At the ML-r2SCAN+U level, Tl4Fe3F12 (I4/mmm) shows a MFA critical temperature T_c of 308 K. At the ML-r2SCAN + spin-orbit coupling level, NaAgC2 (P4/mmm) shows a spin-splitting energy ΔE (CB) of 0.0 meV. At the ML-r2SCAN level, Ce3Na4Cl (I4/mcm) shows a reflectivity (650 nm) of 60.8 %. At the ML-r2SCAN shifted to the HSE06 gap level, K3Sn(HF2)F6 (C2/c) shows a direct absorption edge (α = 10 μm⁻¹) of 8.75 eV. According to ML-r2SCAN, Ca2Ru3As3 (Immm) has a density of states at the Fermi level of 0.464 per eV per atom. At the ML-r2SCAN shifted to the HSE06 gap level, Tl9GdSi4S12 (C2) shows a direct absorption edge (α = 1 μm⁻¹) of 2.69 eV. According to ML-r2SCAN+rVV10 shifted to the HSE06 gap, BiOF (P63mc) has a direct absorption edge (α = 1 μm⁻¹) of 4.58 eV. According to ML-r2SCAN, Na2Ca3Al4SnO12 (P4/ncc) (calculated at 300 K) has an isochoric heat capacity per unit volume of 2.47 MJ/(m³ K).